Neural-network predictions for possibly hypothetical materials

## tetragonal La2Ge (I4/mmm)
ML-r²SCAN results
mean linear CTE at room temperature: 12.3 ×10⁻⁶ K⁻¹